Machine-learning estimates, not calculations

## zinc-blende boron nitride, H–Zr complex (Hᵢ–Zr_B)
estimated HSE06 results
remark: shallow levels aren't counted
(0/2+) transition level above the valence band: 2.8 eV

## HfO2 (Pca21), Ta on Hf's site next to interstitial Ni
ML-HSE06 results
remark: shallow levels aren't counted
(4−/3−) transition level above the valence band: 5.5 eV